{"compound": "tetragonal MoZn4", "space_group": "I4/mmm", "method": "ML-r2SCAN", "predicted band gap [eV]": 0.00}
{"compound": "rhombohedral Ho2Zr3Al3Ru", "space_group": "R-3m", "method": "ML-r2SCAN", "remark": "4f levels left out", "predicted band gap [eV]": 0.00}
{"compound": "monoclinic Ta20Ir3Ga7", "space_group": "Pm", "method": "ML-r2SCAN", "predicted band gap [eV]": 0.00}
{"compound": "tetragonal ordered LaAs0.25Sb1.75", "space_group": "P-4m2", "method": "ML-r2SCAN+rVV10", "predicted band gap [eV]": 0.00}
{"compound": "cubic Mg31FeO32", "space_group": "Pm-3m", "method": "ML-r2SCAN", "predicted band gap [eV]": 1.67}
{"compound": "monoclinic Ba3VHg3GeAuO11", "space_group": "P21", "method": "ML-r2SCAN", "predicted band gap [eV]": 2.19}
{"compound": "orthorhombic Y4Sn5Ge6", "space_group": "Cmc21", "method": "ML-r2SCAN", "predicted band gap [eV]": 0.00}
{"compound": "triclinic C11H9FN2O2", "space_group": "P-1", "method": "ML-r2SCAN+rVV10", "predicted band gap [eV]": 2.86}
{"compound": "cubic Hf3AlIn2Ag12", "space_group": "F-43m", "method": "ML-r2SCAN", "predicted band gap [eV]": 0.00}
{"compound": "Cu5Zn5Ga2", "space_group": "R-3m", "method": "ML-r2SCAN", "predicted band gap [eV]": 0.00}
{"compound": "monoclinic Ba2Bi3Sb2", "space_group": "C2/m", "method": "ML-r2SCAN+rVV10", "predicted band gap [eV]": 0.00}
{"compound": "orthorhombic Cs3LaAs2", "space_group": "Ibam", "method": "ML-r2SCAN", "predicted band gap [eV]": 0.91}